Machine-learning estimates, not calculations

cubic gallium phosphide, nearest-neighbor Si_{P}–Hᵢ pair by ML-estimated HSE06 → association energy (positive = bound) for Si_{P}¹⁻ + Hᵢ¹⁻ ⇌ (Si_{P}–Hᵢ)²⁻ -0.26 eV
w-aluminum nitride, nearest-neighbor Na_{Al}–Hᵢ pair by estimated HSE06 → association energy (positive = bound) for neutral defects 4.8 eV
h-BN (space group P63/mmc), Sc on B's site next to Y on B's site by ML-predicted HSE06 (remark: shallow levels aren't counted) → E(2+/1+) - E_VBM 0.15 eV
bixbyite In2O3 (space group Ia-3), interstitial F next to interstitial K by ML-HSE06 → association energy (positive = bound) for Fᵢ⁰ + Kᵢ¹⁺ ⇌ (Fᵢ–Kᵢ)¹⁺ 0.28 eV
α-quartz SiO2 (space group P3221), F on O's site next to interstitial K by surrogate HSE06 (remark: shallow levels aren't counted) → E_CBM - E(0/2-) 0.31 eV
alpha-Al2O3 (space group R-3c), Zr on Al's site next to interstitial Cl by ML-HSE06 → association energy (positive = bound) for Zr_{Al}¹⁻ + Clᵢ¹⁻ ⇌ (Zr_{Al}–Clᵢ)²⁻ 0.87 eV
rhombohedral lanthanum aluminate (space group R3̄c), nearest-neighbor Se_{O}–Zn_{La} pair by surrogate HSE06 → association energy (positive = bound) for Se_{O}⁰ + Zn_{La}³⁻ ⇌ (Se_{O}–Zn_{La})³⁻ 0.94 eV
wurtzite gallium nitride, nearest-neighbor Te_{N}–Niᵢ pair by ML-predicted HSE06 → association energy (positive = bound) for Te_{N}¹⁺ + Niᵢ⁰ ⇌ (Te_{N}–Niᵢ)¹⁺ 0.24 eV